Surrogate-model predictions

Calculations on the ZrRh3(110)/Ge(100) interface with surrogate r²SCAN+rVV10 (remark: this method failed a lab check: work of separation) yield a work of interfacial separation of 3.61 J/m^2.
Calculations on the TiCoSb(110)/K2PdCl6(110) interface with surrogate r²SCAN+rVV10 yield a work of interfacial separation of 1.9 J/m^2.
With surrogate r²SCAN+rVV10, we obtain for Im-3m W(100) on Fm-3m Ar(111) (remark: this method failed a lab check: work of separation) a work of interfacial separation of 0.25 J/m^2.
Calculations on the LaS(100)/Na3AgO2(110) interface with surrogate r²SCAN+rVV10 (remark: this method failed a lab check: work of separation) yield a work of interfacial separation of 1.27 J/m^2.
Calculations on the TbHg(100)/BaSrTi2O6(110) [perovskite (100)] interface with surrogate r²SCAN+rVV10 (remark: this method failed a lab check: work of separation) yield a work of interfacial separation of 2.34 J/m^2.
Calculations on the Tm(10-11)/CuMnAs(100) interface with surrogate r²SCAN+rVV10 yield a work of interfacial separation of 2.88 J/m^2.
Calculations on P-3m1 Sc2C(0001) on Cmcm VB(010) with surrogate r²SCAN+rVV10 yield a work of interfacial separation of 3.72 J/m^2.
Calculations on Pnma NiSi(001) on P6/mmm YCu5(0001) with surrogate r²SCAN+rVV10 yield a work of interfacial separation of 3.2 J/m^2.
With surrogate r²SCAN+rVV10, we obtain for Pca21 PtGeSe(010) on Pm-3m BaSnO3(100) a work of interfacial separation of 0.62 J/m^2.
Calculations on the Mo3Ga(100)/NbAs(001) interface with surrogate r²SCAN+rVV10 yield a work of interfacial separation of 5.25 J/m^2.
With surrogate r²SCAN+rVV10, we obtain for the ZrB2(0001)/ZrRh3(111) interface a work of interfacial separation of 5.61 J/m^2.
With surrogate r²SCAN+rVV10, we obtain for the fcc Co(110)/MgAg(110) interface a work of interfacial separation of 2.57 J/m^2.
Calculations on the ScB12(111)/In(101) interface with surrogate r²SCAN+rVV10 yield a work of interfacial separation of 1.64 J/m^2.
With surrogate r²SCAN+rVV10, we obtain for R-3m KLaO2(0001) on C2/c GdNbO4(22-1) a work of interfacial separation of 0.54 J/m^2.
Calculations on the tetragonal BaTiO3(100)/MnF2(100) interface with surrogate r²SCAN+rVV10 yield a work of interfacial separation of 0.85 J/m^2.
Calculations on CuAu(101) deposited on AlPO4(10−12) (berlinite structure) with surrogate r²SCAN+rVV10 (remark: this method failed a lab check: a work of adhesion's change between two substrates) yield a work of separation (WoS) of 0.58 J/m^2.
With surrogate r²SCAN+rVV10, we obtain for the ZnO(10-10)/tetragonal ZrO2(101) interface a work of interfacial separation of 1.37 J/m^2.
With surrogate r²SCAN+rVV10, we obtain for the KTbS2(10-14)/InP(110) interface a work of interfacial separation of 0.6 J/m^2.
Calculations on Sb(0001) deposited on NbC(110) (rock salt structure) with surrogate r²SCAN+rVV10 (remark: this method has passed no lab check, and failed one on pairs that react) yield a work of separation (WoS) of 1.39 J/m^2.
With surrogate r²SCAN+rVV10, we obtain for P-31m Ta2N(0001) on P-6m2 InSe(0001) (remark: this method failed a lab check: work of separation) a work of interfacial separation of 1.98 J/m^2.
Calculations on the LaMg(100)/Ca(111) interface with surrogate r²SCAN+rVV10 yield a work of interfacial separation of 1.13 J/m^2.
Calculations on the TaSe3(10-2)/Rb2SnCl6(100) interface with surrogate r²SCAN+rVV10 (remark: this method failed a lab check: work of separation) yield a work of interfacial separation of 0.17 J/m^2.
With surrogate r²SCAN+rVV10, we obtain for P4/nmm TaMoN(001) on I4/mcm Ta2Ni(211) a work of interfacial separation of 3.03 J/m^2.
Calculations on the ThGe(100)/LaS(100) interface with surrogate r²SCAN+rVV10 yield a work of interfacial separation of 2.04 J/m^2.
Calculations on the Ag(100)/SrTiO3(110) interface with surrogate r²SCAN+rVV10 (remark: this method failed a lab check: work of separation) yield a work of interfacial separation of 0.8 J/m^2.
Calculations on the NdSe2(100)/BiInO3(110) interface with surrogate r²SCAN+rVV10 yield a work of interfacial separation of 0.76 J/m^2.
Calculations on P4/nmm BiOF(001) on P42/nmc ZrO2(001) with surrogate r²SCAN+rVV10 yield a work of interfacial separation of 1.04 J/m^2.
Calculations on the LaRh2(100)/LaBi(100) interface with surrogate r²SCAN+rVV10 yield a work of interfacial separation of 1.79 J/m^2.
With surrogate r²SCAN+rVV10, we obtain for Imm2 Cu2SnTe3(121) on Pm-3m YB6(111) a work of interfacial separation of 0.83 J/m^2.
Calculations on the ThN(100)/BeTe(100) interface with surrogate r²SCAN+rVV10 (remark: this method failed a lab check: work of separation) yield a work of interfacial separation of 1.66 J/m^2.
Calculations on P63/mmc Nb2GaC(0001) on P63/mmc Tl(0001) with surrogate r²SCAN+rVV10 yield a work of interfacial separation of 2.44 J/m^2.
With surrogate r²SCAN+rVV10, we obtain for the Cr2AlC(0001)/ZrC(100) interface a work of interfacial separation of 3.67 J/m^2.